crystal, space group, system, functional, remark, result
VNb2Ti2UGe5, Cmm2, -, ML-DFT (PBEsol), -, rigidity modulus 91 GPa
W2MoSe6, P-6m2, "interstitial Fe, in the growth that favours it most", ML-r2SCAN+rVV10 with HSE06 band edges, further charges may be stable, defect formation energy at mid-gap 2.4 eV
H27C20N21O8, P21, -, ML-DFT (r2SCAN), -, r2SCAN-BTE orientationally averaged lattice thermal conductivity at 300 K in the isotopically pure limit 1.3 W m⁻¹ K⁻¹
ZnO (10-10)–V interface, -, -, ML-DFT (r2SCAN), -, interfacial energy γ -1.0 J m⁻²